{"compound": "Y4Ga3Si", "space_group": "Pmm2", "method": "ML-r2SCAN", "E_form [eV/atom]": -0.79}
{"compound": "AlPb on amorphous Al2O3 with 4.5 O/nm² between them", "method": "ML-r2SCAN", "remark": "a learned potential made the glass", "unrelaxed W_sep [J m⁻²]": 2.44}
{"compound": "Sc5GeTe4", "space_group": "C2/m", "system": "germanium–tellurium anti-site defect pair, charge: 0", "method": "ML-r2SCAN", "site-exchange energy for two neighboring atoms [eV]": 0.33}
{"compound": "BiTeF", "space_group": "P4_2/mnm", "method": "ML-r2SCAN", "static dielectric constant ε0": 99}